ML-r2SCAN+rVV10 predicts that double-layer ScAgP2S6 (remark: this method failed a lab check) has a reversible work of separation per unit interface area of 0.242 J/m^2.